# A fitted model's guesses for possibly hypothetical materials

Rh$_6$CuAl (No. 123), (112) facet | an ML model of the study of adsorption in HSE06 (starting from r²SCAN's structures) | adsorption energy of NH3 by HSE06 -0.96 eV
Sc$_2$Sn$_3$Te$_6$ (No. 166), (0001) facet | ML-r2SCAN meta-GGA | adsorption energy of S by r2SCAN 0.90 eV